Output of a DFT surrogate for possibly hypothetical materials (not calculations):

interface between CuAu(101) and ZnAl$_{2}$O$_{4}$(001) by ML-r²SCAN+rVV10 with HSE06 band edges -> n-type Schottky barrier 2.82 eV
niobium molybdenum arsenide (Nb$_{5}$Mo$_{5}$As$_{6}$) (Cm) by ML-r2SCAN meta-GGA -> plasma frequency 2.22 eV
Sc$_{2}$NFe (110) (Fm-3m) by ML-r2SCAN meta-GGA -> electron work function 3.31 eV
platinum manganese selenide (PtMnSe$_{4}$) (P2/m) by ML-r²SCAN+rVV10 -> modulus of rigidity 23.5 GPa
In$_{x}$Al$_{1-x}$As (x = 0.5)/In$_{x}$Ga$_{1-x}$As (x = 0.3125) interface (substrate: InP(110)) by ML-HSE06 + SOC (remark: this method failed a lab check) -> conduction-band edge of In$_{0.3125}$Ga$_{0.6875}$As above that of In$_{0.5}$Al$_{0.5}$As -0.55 eV
tetragonal AlInAs$_{2}$(112) [zincblende (110)]/cubic PbSe(110) heterojunction by ML-r²SCAN+rVV10 with HSE06 band edges -> valence-band edge of AlInAs$_{2}$ above that of PbSe 0.06 eV
C13H18N2O5 (P-1) by ML-r²SCAN+rVV10 -> estimated bandgap energy 3.00 eV
2L-NbFeTe$_{5}$ by ML-r²SCAN+rVV10 (remark: this method failed a lab check) -> work of separation 0.354 J/m²
Sr3MgAl2MoO10 (Cmcm), (101) surface, from the bulk band edges by ML-r2SCAN meta-GGA -> ionization potential 5.75 eV
potassium iron iridium fluoride (KFeIrF$_{6}$) (C2/c) by ML-r²SCAN+U -> formation enthalpy -2.30 eV atom⁻¹
niobium molybdenum oxide (Nb$_{2}$Mo$_{2}$O$_{11}$) (Pmn2$_{1}$), (110) slab by ML-r2SCAN meta-GGA -> γ$_{surf}$ 0.65 J/m²
Ca-Pt-Ag compound Ca$_{7}$Pt$_{2}$Ag$_{2}$ (Imm2) by ML-r2SCAN meta-GGA -> plasma frequency 3.00 eV
La-Co-Zn compound LaCo$_{5}$Zn$_{7}$ (R-3) by ML-r2SCAN meta-GGA -> modulus of rigidity 43.7 GPa
niobium germanide (Nb$_{7}$Ge$_{3}$) (P2$_{1}$/m), (10-3) slab by ML-DFT (PBEsol) -> γ$_{surf}$ 2.34 J/m²
aluminum germanide (Al$_{4}$Ge$_{3}$) (P-4), Al_Ge + Ge_Al antisite pair, charge: 0 by ML-r2SCAN meta-GGA -> swap energy ΔE$_{swap}$ for two nearby atoms 1.24 eV
hafnium iron cobalt phosphide (Hf$_{4}$FeCo$_{5}$P$_{8}$) (P1) by ML-r2SCAN meta-GGA -> estimated bandgap energy 0.00 eV